Within ML-r2SCAN+rVV10, Rb2GdYSe4 (space group P-3m1) is found to have an electron effective mass m* of 0.7 m₀.
monoclinic Nb2Ga3Al4 (space group C2/m) was studied in ML-r²SCAN, where its ħω_p equals 3.4 eV.